# A fitted model's guesses for possibly hypothetical materials (not simulated directly)

When Ni and Pt on each other's sites in PtNi3 [Pm-3m] (charge: 0) is calculated with ML-r2SCAN, the swap energy ΔE_swap for two nearby atoms is 0.2 eV. We ran ML-r2SCAN on the O–S antisite pair in lutetium oxysulfide [Pnnm, No. 58] (charge: 0) and found that its swap energy ΔE_swap for two nearby atoms is 4.0 eV. We ran ML-r2SCAN on the Ag–La antisite pair in LaAgSb2 [P4/nmm, No. 129] (charge: 0) and found that its swap energy ΔE_swap for two nearby atoms is 2.9 eV. When Au and Pb on each other's sites in Au8Pb3 [R-3m] (charge: 0) is calculated with ML-r2SCAN, the swap energy ΔE_swap for two nearby atoms is 0.6 eV. When the Ge–Ni antisite pair in YNiGe2 [Immm, No. 71] (charge: 0) is calculated with ML-r2SCAN, the swap energy ΔE_swap for two nearby atoms is 1.7 eV. When the Pu–Li antisite pair in Li3Bi2PuS6 [C2/m, No. 12] (charge: 0) is calculated with ML-r2SCAN, the swap energy ΔE_swap for two nearby atoms is 0.6 eV. We ran ML-r2SCAN on the Ga–Cu antisite pair in Zr3Mg3CuGa2 [P-62m, No. 189] (charge: 0) and found that its swap energy ΔE_swap for two nearby atoms is 0.5 eV. When W and Mn on each other's sites in Mn2W2C3 [C2/m] (charge: 0) is calculated with ML-r2SCAN, the swap energy ΔE_swap for two nearby atoms is 0.8 eV. When Ag and Au on each other's sites in YRhAgAu [Pmmm] (charge: 0) is calculated with ML-r2SCAN, the swap energy ΔE_swap for two nearby atoms is 0.1 eV. We ran ML-r²SCAN+rVV10 on the Sb–Nb antisite pair in Nb3SbS6 [R-3m, No. 166] (charge: 0) and found that its swap energy ΔE_swap for two nearby atoms is 3.6 eV. We ran ML-r2SCAN on Co and Sc on each other's sites in Eu3ScCo4S4O6 [Cmmm] (charge: 0) and found that its swap energy ΔE_swap for two nearby atoms is 1.8 eV. We ran ML-r2SCAN on Ba and Pd on each other's sites in Ba2PdAg2 [P4/mbm] (charge: 0) and found that its swap energy ΔE_swap for two nearby atoms is 2.5 eV. We ran ML-r2SCAN on Nb and Zn on each other's sites in ZnNb15 [Cmmm] (charge: 0) and found that its swap energy ΔE_swap for two nearby atoms is 0.0 eV. When the Al–In antisite pair in ordered In0.5Al0.5P [R3m, No. 160] (charge: 0) is calculated with ML-r²SCAN+rVV10, the swap energy ΔE_swap for two nearby atoms is -0.2 eV. We ran ML-r2SCAN on the Sn–Ti antisite pair in TiSn2 [Cmcm, No. 63] (charge: 0) and found that its swap energy ΔE_swap for two nearby atoms is 2.3 eV. We ran ML-r2SCAN on the Ge–Pd antisite pair in Zn5GeIr2Pd2 [P3m1, No. 156] (charge: 0) and found that its swap energy ΔE_swap for two nearby atoms is 0.5 eV. We ran ML-r2SCAN on the Cu–Ga antisite pair in CuGa2 [P4/mmm, No. 123] (charge: 0) and found that its swap energy ΔE_swap for two nearby atoms is 1.0 eV. When Sn and Mo on each other's sites in Sn3VMo3SbO16 [Cmm2] (charge: 0) is calculated with ML-r2SCAN, the swap energy ΔE_swap for two nearby atoms is 0.6 eV. When Sc and Ti on each other's sites in Sc2Ti2O7 [Cmc21] (charge: 0) is calculated with ML-r2SCAN, the swap energy ΔE_swap for two nearby atoms is 0.7 eV. When Yb and In on each other's sites in YbIn [Pm-3m] (charge: 0) is calculated with ML-r2SCAN, the swap energy ΔE_swap for two nearby atoms is 1.9 eV. When the Mg–S antisite pair in Mg5OS4 [P3m1, No. 156] (charge: 0) is calculated with ML-r2SCAN, the swap energy ΔE_swap for two nearby atoms is 7.7 eV. When the As–Cu antisite pair in luzonite Cu3AsS4 (charge: 0) is calculated with ML-r2SCAN, the swap energy ΔE_swap for two nearby atoms is 1.8 eV. When the S–Na antisite pair in Na2S2O6·2H2O [Pnma, No. 62] (charge: 0) is calculated with ML-r2SCAN, the swap energy ΔE_swap for two nearby atoms is 4.1 eV. We ran ML-r2SCAN on Ni and Pd on each other's sites in In4Ni3Pd4 [P4/mnc] (charge: 0) and found that its swap energy ΔE_swap for two nearby atoms is 0.1 eV. When Co and Sn on each other's sites in Hf3CoSn5Ru4 [Pmn21] (charge: 0) is calculated with ML-r2SCAN, the swap energy ΔE_swap for two nearby atoms is 1.8 eV. When the Ta–Ga antisite pair in Ga4TaN4 [I4/m, No. 87] (charge: 0) is calculated with ML-r2SCAN, the swap energy ΔE_swap for two nearby atoms is 1.5 eV. When the Bi–Zn antisite pair in EuZnBi2 [I4/mmm, No. 139] (charge: 0) is calculated with ML-r²SCAN+rVV10, the swap energy ΔE_swap for two nearby atoms is 2.0 eV. We ran ML-r2SCAN on the Sn–Zr antisite pair in Sr2ZrSnO6 [Fm-3m, No. 225] (charge: 0) and found that its swap energy ΔE_swap for two nearby atoms is 0.2 eV. We ran ML-r2SCAN on the Fe–Zr antisite pair in Zr2Fe4Si5 [Ibam, No. 72] (charge: 0) and found that its swap energy ΔE_swap for two nearby atoms is 2.5 eV. When the Ni–Mg antisite pair in MgNiGa6 [R-3m, No. 166] (charge: 0) is calculated with ML-r2SCAN, the swap energy ΔE_swap for two nearby atoms is 1.0 eV. When the Sn–Mn antisite pair in Mn2SnS4 [Pnma, No. 62] (charge: 0) is calculated with ML-r2SCAN, the swap energy ΔE_swap for two nearby atoms is 1.1 eV. We ran ML-r2SCAN on the Rh–Sn antisite pair in Rh2Sn [Pnma, No. 62] (charge: 0) and found that its swap energy ΔE_swap for two nearby atoms is 2.1 eV.